| Crystal | Symmetry | Functional | Resistivity at 300 K [μΩ cm] |
|---|---|---|---|
| orthorhombic Zn₅Cu₆Ni | Cmc2₁ | ML-PBEsol | 5.6 |
| rhombohedral CoHfB₃ | R32 | ML-r²SCAN | 31.8 |
| La3Mg7Ge4 | C2/m | ML-r²SCAN | 78 |
| HfTi4B4 | C2/m | ML-r²SCAN | 28.9 |